## In1 Ti2 (space group P$\bar{3}$m1, No. 164)
ML-r²SCAN results
phonon-limited resistivity at 300 K: 67 μΩ cm

## Hf1 Pd1 Pt2 (space group Cmcm, No. 63)
ML-r²SCAN results
phonon-limited resistivity at 300 K: 15.3 μΩ cm

## Fe6 Ga2 Pt12 Sb1 (space group Pmm2, No. 25)
ML-r²SCAN results
phonon-limited resistivity at 300 K: 25.2 μΩ cm

## Hf1 Sb1 Y1 (space group P4/nmm, No. 129)
ML-r²SCAN results
phonon-limited resistivity at 300 K: 35.5 μΩ cm

## ScCrPO (space group P4/nmm)
ML-PBEsol results
phonon-limited resistivity at 300 K: 68 μΩ cm

## Au5 Cr3 Ge3 Sn1 Te16 (space group Pm, No. 6)
ML-r²SCAN results
phonon-limited resistivity at 300 K: 115 μΩ cm

## HfMg3Nb2P3 (space group P42/mmc)
ML-r²SCAN results
phonon-limited resistivity at 300 K: 38.9 μΩ cm

## Au1 Ni1 Sn1 (space group P6$_3$/mmc, No. 194)
ML-PBEsol results
phonon-limited resistivity at 300 K: 13.3 μΩ cm

## Co2 K1 S2 (space group Fm$\bar{3}$m, No. 225)
ML-PBEsol+SOC results
phonon-limited resistivity at 300 K: 48 μΩ cm

## CaAu2Ge2 (space group I4/mmm)
ML-r²SCAN results
phonon-limited resistivity at 300 K: 20.4 μΩ cm

## Cu1 Ge1 Ru5 V3 (space group R3m, No. 160)
ML-PBEsol results
phonon-limited resistivity at 300 K: 49 μΩ cm

## Hf1 Ta2 Te6 (space group P$\bar{3}$1m, No. 162)
ML-r²SCAN results
phonon-limited resistivity at 300 K: 112 μΩ cm